| Crystal | Method | Remark | low-frequency dielectric constant |
|---|---|---|---|
| amorphous S67Hf21Ge12 oxide | ML-r2SCAN | a learned potential made the glass | 6.89 |
| amorphous silicon strontium oxynitride (Si0.69Sr0.31O0.446N0.829) | ML-r2SCAN | a learned potential made the glass | 10.2 |
| Hf0.61Zr0.22La0.17Ox glass | ML-r2SCAN | a learned potential made the glass | 21.3 |
| amorphous Si69Hf23Al8 oxynitride with 60% N | ML-r2SCAN | a learned potential made the glass | 10.3 |